Estimated by a model fitted to DFT

F-43m InP(110) on Cc Cu2GeS3(010) by ML-r2SCAN+rVV10 => interfacial work of separation 0.7 J m⁻²